Rough figures, taken from calculations and perturbed at random

{"compound": "monoclinic HfO₂", "system": "complex of an O vacancy defect and Hf-site W", "method": "approximate HSE06 hybrid DFT", "transition level above valence band (-1/-2) [eV]": 5.15}
{"compound": "4H-SiC", "system": "complex of C-site Cl and Si-site Be", "method": "approximate HSE06 hybrid DFT", "binding energy (positive if they attract) (Fermi level at the valence band's top) [eV]": 3.17}
{"compound": "sapphire (Al₂O₃)", "system": "complex of Al-site La and Al-site La", "method": "approximate HSE06 hybrid DFT", "transition level below conduction band (0/-1) [eV]": 0.06}